Bi₂CoO₃(SO₄) (space group Pbcm)
functional: ML-r²SCAN+U+rVV10
splitting between the top valence band and the next same-spin band: 0.004 eV

La₁₈Tb₆Cr₃RhBr₄₀ (space group P1̄)
functional: ML-r²SCAN+rVV10
splitting between the top valence band and the next same-spin band: 0.079 eV

Np₂H₂TeAs (space group I4̄)
functional: ML-r2SCAN
splitting between the top valence band and the next same-spin band: 0.011 eV

NaLiUS₃ (space group Cmcm)
functional: ML-r²SCAN+rVV10
splitting between the top valence band and the next same-spin band: 0.005 eV

K2MgV2O7 (space group P-421m)
functional: ML-r²SCAN+U
splitting between the top valence band and the next same-spin band: 0.002 eV

CaLa₂CuO₆ (space group P1̄)
functional: ML-r²SCAN+U
splitting between the top valence band and the next same-spin band: 0.142 eV

CuMgScSe₃ (space group Cmcm)
functional: ML-r2SCAN
splitting between the top valence band and the next same-spin band: 0.018 eV

Bi₆Sb₆TeMo₂O₂₇ (space group Cc)
functional: ML-r2SCAN
splitting between the top valence band and the next same-spin band: 0.021 eV

BaPuO2(TeO3)2 (space group C2/m)
functional: ML-r²SCAN+rVV10
splitting between the top valence band and the next same-spin band: 0.187 eV

NaAgNiO₃ (space group C2/c)
functional: ML-r²SCAN+U
splitting between the top valence band and the next same-spin band: 0.097 eV

LiZnCoF₆ (space group P2/m)
functional: ML-r²SCAN+U
splitting between the top valence band and the next same-spin band: 0.008 eV

Cd(VO)₂(AsO₄)₂ (space group P1)
functional: ML-r²SCAN+U
splitting between the top valence band and the next same-spin band: 0.106 eV

MgCdCo₂F₈ (space group Cmmm)
functional: ML-r²SCAN+U
splitting between the top valence band and the next same-spin band: 0.013 eV

Li2MoV(PO4)2Cl2 (space group P-1)
functional: ML-r²SCAN+U
splitting between the top valence band and the next same-spin band: 0.038 eV

Bi2CoO3(SeO4) (space group Pbcn)
functional: ML-r²SCAN+U+rVV10
splitting between the top valence band and the next same-spin band: 0.002 eV

Hg₂BiMnS₅ (space group Cmc2₁)
functional: ML-r²SCAN+rVV10
splitting between the top valence band and the next same-spin band: 0.022 eV

CaMn₂CoAgF₁₆ (space group Pm)
functional: ML-r²SCAN+U
splitting between the top valence band and the next same-spin band: 0.106 eV

LiFeCoWO₆ (space group P2₁)
functional: ML-r²SCAN+U
splitting between the top valence band and the next same-spin band: 0.002 eV

PtNiF6 (space group R-3)
functional: ML-r²SCAN+U
splitting between the top valence band and the next same-spin band: 0.011 eV

Rb₂BaPuO₅ (space group Immm)
functional: ML-r²SCAN+U
splitting between the top valence band and the next same-spin band: 0.550 eV

MnInBr₂Cl (space group P2₁/m)
functional: ML-r²SCAN+U+rVV10
splitting between the top valence band and the next same-spin band: 0.031 eV

La₃PuN₆ (space group P1̄)
functional: ML-r2SCAN
splitting between the top valence band and the next same-spin band: 0.094 eV

Ho8Fe3Co6Ru2O28 (space group P21/c)
functional: ML-r²SCAN+U
splitting between the top valence band and the next same-spin band: 0.006 eV

NH₄Nb(HCrO₃)₂ (space group Cmc2₁)
functional: ML-r²SCAN+U+rVV10
splitting between the top valence band and the next same-spin band: 0.005 eV

NaBaMoF₆ (space group P312)
functional: ML-r²SCAN+U
splitting between the top valence band and the next same-spin band: 0.004 eV

CuVS₂ (space group P6₃/mmc)
functional: ML-r2SCAN
splitting between the top valence band and the next same-spin band: 0.000 eV

CeVO₃ (space group P2₁/c)
functional: ML-r²SCAN+U
splitting between the top valence band and the next same-spin band: 0.000 eV

RaCr(PO₄)₂ (space group C2/m)
functional: ML-r²SCAN+U
splitting between the top valence band and the next same-spin band: 0.107 eV

RbMnAsSe3 (space group Cmcm)
functional: ML-r²SCAN+rVV10
splitting between the top valence band and the next same-spin band: 0.049 eV

TmAgUSe3 (space group Cmcm)
functional: ML-r²SCAN+rVV10
splitting between the top valence band and the next same-spin band: 0.013 eV

C₆H₁₀Br₂I₂CuN₈ (space group P2₁/c)
functional: ML-r²SCAN+rVV10
splitting between the top valence band and the next same-spin band: 0.003 eV

Rb₂CoF₅ (space group Pmmm)
functional: ML-r²SCAN+U
splitting between the top valence band and the next same-spin band: 0.012 eV